A Te-on-Sr antisite defect in Sr3TeSe2 in Cc was studied in ML-DFT-HSE06 (remark: further charges may be stable), where its (0/1−) acceptor level above the valence band equals 1.88 eV.
C6H4BrNO in P21/c was studied in ML-r2SCAN+rVV10, where its ΔHf equals -0.10 eV per atom.
K2ZrF6 in P2_1/c was studied in ML-PBE0, where its optical dielectric constant equals 1.96.
Within ML-r2SCAN+rVV10, a SrHfO3 (001)/SrMg2As2 (0001) junction (remark: this method failed a lab check) is found to have a work of interfacial separation of 1.17 J/m².
Within ML-r2SCAN+rVV10, Ba2Ra3Al20Se35 in Pc is found to have a conduction-band effective mass of 0.45 m0.
Within an ML model of a dielectric-dependent hybrid + spin-orbit coupling, a Ba0.5Sr0.5ZrO3/KNb0.5Sb0.5O3 heterostructure, pseudomorphic on KTaO3(001) (remark: this method failed a lab check) is found to have a barrier height for electrons going from Ba0.5Sr0.5ZrO3 to KNb0.5Sb0.5O3 of -1.12 eV.
Within ML-DFT-r2SCAN, amorphous Al0.52Si0.48OxNy (N/(N+O) = 0.63) (remark: a learned potential made the glass) is found to have a static dielectric constant ε0 of 8.9.
Ni6ZrAl in P4/mmm was studied in ML-DFT-r2SCAN, where its bulk modulus equals 195 GPa.
BaLiBiGeS4 in C2 was studied in ML-r2SCAN+rVV10, where its G equals 17.6 GPa.
a PtSi (101)/Li3Sb (110) Schottky contact was studied in ML-r2SCAN+rVV10 with HSE06 band edges (remark: this method failed a lab check), where its Schottky barrier to the conduction band equals 0.68 eV.
P63mc MoN(11-20) on Pnma SrV2O6(001) was studied in ML-r2SCAN+rVV10 (remark: this method failed a lab check), where its work of interfacial separation equals 1.75 J/m².
a Zr5Si3 contact to CdS (10-10) was studied in ML-DFT-r2SCAN, where its specific interfacial energy equals -0.47 J/m².